Properties predicted by machine learning for real and hypothetical materials.

Formula & Space group & Case & Theory & Remark & Result \\
\hline
orthorhombic BaCu$_2$Se$_2$(001) with a CrB-type NiB(010) overlayer & - & - & ML-r2SCAN+rVV10 with HSE06 band edges & this method failed a lab check & electron barrier 1.27 eV \\
Rb$_{12}$As$_3$P$_{21}$N$_{44}$ & P3m1 & - & ML-r2SCAN meta-GGA & - & estimated band gap 2.98 eV \\
cubic HfO$_2$(110) with a hexagonal YGa$_2$(11$\bar{2}$0) overlayer & - & - & ML-r2SCAN+rVV10 with HSE06 band edges & this method failed a lab check & electron barrier 1.36 eV \\
Cr4AuGaC2 & P-6m2 & (20-21) surface & an ML model of the study of adsorption in HSE06+D4 (starting from r2SCAN+rVV10's structures) & - & adsorption energy of CO by HSE06+D4 -1.79 eV \\
double-layer TiTeO & - & - & ML-r2SCAN+rVV10 & this method failed a lab check & work of separation 0.324 J/m² \\
DyNb$_2$Y$_4$ & I4/mmm & (103) surface & ML-r2SCAN meta-GGA & - & surface energy 1.17 J/m2 \\
tetragonal Si$_3$Ge(210) [diamond structure (310)] with a fcc Co(111) overlayer & - & - & ML-r2SCAN+rVV10 with HSE06 band edges & this method failed a lab check & electron barrier 0.46 eV \\
amorphous As$_{0.5}$Ge$_{0.21}$Sb$_{0.15}$Se$_{0.14}$ & - & - & ML-r2SCAN+D3 & a learned potential made the glass & formation energy 0.03 eV/atom \\
bromine in gold at 900 K & - & - & ML-r2SCAN meta-GGA & - & free energy of segregation to grain boundaries -0.53 eV \\
BiNi$_9$PtS$_8$ & Imm2 & - & ML-r2SCAN meta-GGA & - & shear modulus 45.4 GPa \\
Nb$_2$Mo$_2$O$_{11}$ & P2$_1$2$_1$2 & - & ML-r2SCAN meta-GGA & - & electronic permittivity 5.01 \\
Ag$_2$CdSiSe$_4$ & I$\bar{4}$ & (110) surface, from the bulk band edges & ML-HSE06 hybrid DFT & - & ionization energy 6.28 eV \\
ordered MgTe$_{0.5}$S$_{0.5}$ & P3m1 & (11$\bar{2}$0) surface, from the bulk band edges & ML-HSE06 hybrid DFT & - & ionization energy 5.87 eV \\
C$_{18}$H$_{13}$Cl$_2$NO$_3$ & P$\bar{1}$ & - & ML-r2SCAN+rVV10 & - & energy of formation -0.16 eV/atom \\
GaP/In$_{0.9375}$Al$_{0.0625}$As on AlSb(001) & - & - & ML-HSE06 with spin–orbit coupling & this method failed a lab check & electron barrier from the first layer into the second -0.20 eV \\
Mg3BaSe4 & P-43m & (210) surface & ML-r2SCAN meta-GGA & - & surface energy 0.56 J/m2 \\
titanium (Ti) & I$\bar{4}$3m & single aluminum impurity atom & ML-r2SCAN meta-GGA & - & heat of solution from its element -0.98 eV \\
1L HfSe$_2$ in contact with Os(0001) & - & - & ML-r2SCAN+rVV10 & - & unrelaxed work of separation 1.22 J/m² \\
Gd$_7$YTa$_8$O$_{32}$ & C2 & - & ML-r2SCAN meta-GGA & - & shear modulus 70 GPa \\
Li$_7$La$_3$YPuCr$_4$O$_{22}$ & Cm & - & ML-HSE06 hybrid DFT & - & estimated band gap 2.18 eV \\
Li$_4$SnO$_4$ & Cmcm & - & ML-r2SCAN meta-GGA & - & hole mass 3.4 m_e \\
amorphous Te$_{0.6}$As$_{0.19}$Si$_{0.11}$Se$_{0.1}$ & - & - & an ML model of a learned potential & - & density 4.95 g/cm³ \\
NbBa$_5$ & Cmcm & - & ML-r2SCAN meta-GGA & - & energy of formation 0.16 eV/atom \\
Ag$_2$In$_3$Te$_4$ & P$\bar{3}$m1 & - & ML-HSE06 hybrid DFT & - & estimated band gap 0.00 eV \\